Values estimated by a neural network for possibly hypothetical materials (not calculations)

Within ML-HSE06, Lu11O24Y5 (C2) is found to have an electronic permittivity of 3.6.
Within ML-r²SCAN+rVV10, amorphous Te64Ti36 oxide (remark: a learned potential made the glass) is found to have a density of 5.0 g/cm³.
Within ML-r²SCAN, quasi-harmonic to first order, BaO8W3 (P21/m) is found to have a mean linear thermal expansion at 300 K by r2SCAN of 5 10⁻⁶/K.
Y5Zr3B2C3 (P-3m1) was studied in ML-r2SCAN, where its plasma frequency equals 2.1 eV.
Within ML-r²SCAN+rVV10, monolayer PdSe2/Ru(0001) is found to have a unrelaxed work of separation of 3.4 J/m².
TiC4OIH7Cl (C2/m) was studied in ML-r²SCAN+rVV10, where its formation energy equals -0.5 eV/atom.
Within ML-HSE06, a (1 0 0)-oriented Mg7O18W3Zn2 surface (C2/c) (from the bulk band edges) is found to have an ionization potential of 7.0 eV.
Within ML-r2SCAN, Cu3Hf4Rh (Pmmm) is found to have a shear modulus of 44 GPa.
(V,Li)Ox-inserted amorphous SiO2/HfO2 (inserted cations: 75% V, 25% Li) was studied in ML-r2SCAN (remark: a learned potential made the glass; this method failed a lab check; the HfO2 is largely crystalline), where its threshold shift equals -0.52 V.
A vanadium-on-Mo substitution in molybdenum trioxide (P21/c) was studied in an ML model of the study of a defect (r²SCAN, against HSE06's band edges) (remark: further charges may be stable), where its defect's formation energy in mid-gap, under the growth that favours it equals 1.6 eV.
Au2MnSn3 (F-43m) was studied in ML-r2SCAN, where its predicted band gap equals 0.0 eV.
ScNi2Ga/3C-SiC(100) was studied in ML-r2SCAN, where its interface energy equals 1.3 J/m².
a (1 1 4)-oriented Ag3Ca7MgNi16 surface (Imm2) was studied in ML-r2SCAN, where its adsorption energy of CO by r2SCAN equals -2.5 eV.
Within ML-r²SCAN+rVV10 with HSE06 band edges, P63/mmc Nb2AlC(0001) on Pnnm OsAs2(101) (remark: this method failed a lab check) is found to have an electron barrier of 0.6 eV.
The (11-20) surface of Zn2GeTa2O9 (R3c) was studied in ML-r2SCAN, where its ionization potential equals 7.4 eV.
Sr2AcAlO5 (Pbcm) was studied in ML-HSE06, where its predicted band gap equals 5.3 eV.